Estimates, from a fitted model

# ML-estimated electrical resistivity [μΩ cm]; ML-estimated atomic volume [Å³]
PtGe0.9Si0.1, 48.0 15.98
AsCu5InNaSb2, 53 18.44
Sr0.1Ca0.9Cu1.86P2 (I4/mmm), 37.6 16.12
Ni3Si2S2, 51 13.75
Yb2SnPt2, 29.6 21.0
PtMoGe, 324 15.09
Mo0.8Rh0.2, 54 15.20
Sm21Fe8Bi7N12, 457 20.5